Estimates, from a fitted model

# ML-estimated thermal conductivity λ [W m⁻¹ K⁻¹]
YH10N2OF5: 1.33
Nd6In2SiSe14: 0.64
ZnSe2Cl6: 1.07
Fe1.977As0.0105P0.0035O3: 9.9
Al2GeO5: 8.5
Ca4GdNd3O10: 1.39
MgSe5Zn4: 4.39
BaH4TeO6: 1.22